Estimates, from a fitted model

# ML-estimated volume per atom [Å³]; ML-estimated formation enthalpy [eV/atom]; ML-estimated Debye temperature θ_D [K]
Pd13Ge8P3: 15.16 -0.51 250
Sc3Gd: 26.6 -0.14 270
ErBa2Ge2: 31.9 -0.71 200
CuLa2CsTe4: 35.9 -1.4 160
V7Tl3Ba3H6O25: 14.15 -2.2 260
Pt2Ce3: 26.5 -1.0 150
PrH5C4SN2O7: 10.57 -1.2 340
Au2Mg2Sm: 21.4 -0.66 190
Cu3GeH6C2Se4Cl: 15.64 -0.17 230
Re2GaCs3I3Br8: 37.4 -1.1 100
Eu2Zn2Sb3: 27.9 -0.78 210
Cs0.2Rb0.8Er2Cu3S5: 20.6 -1.4 270
Mg0.75Sb0.25SnAu (F-43m): 22.5 -0.36 220
Rb2AgSb (C2221): 37.3 -0.40 130
EuTlTeSe4: 28.5 -0.77 150
Ho4Si2Se3O7: 15.03 -3.1 350